# ML estimates for real and hypothetical materials (not first-principles results)

At the ML-r2SCAN level, V3Sn (space group R-3m) shows an ε2^inter(2 eV) of 25.
At the ML-r2SCAN level, Y3RuGa3 (space group C2/m, no. 12) shows an ε2^inter(2 eV) of 16.
At the ML-r2SCAN level, MgFe3Ru4 (space group R-3m, no. 166) shows an ε2^inter(2 eV) of 35.
According to ML-r2SCAN, Ta6GaSb (space group Pm-3, no. 200) has an ε2^inter(2 eV) of 27.